Q: What does ML-DFT (r2SCAN) give for the (001) surface plane of Ca2TiO4 (space group P21/c) (from the bulk band edges)?
A: The ionization potential is 5.23 eV.

Q: What does ML-hybrid DFT (HSE06) give for the (011) surface plane of SrGaAlS4 (space group Fddd) (from the bulk band edges)?
A: The ionization potential is 7.02 eV.

Q: What does ML-DFT (r2SCAN) give for the (001) surface of Gd3OSF5 (space group Pm) (from the bulk band edges)?
A: The ionization potential is 6.60 eV.

Q: What does ML-hybrid DFT (HSE06) give for the (110) surface plane of orthorhombic calcium bismuth titanate (from the bulk band edges)?
A: The ionization potential is 6.92 eV.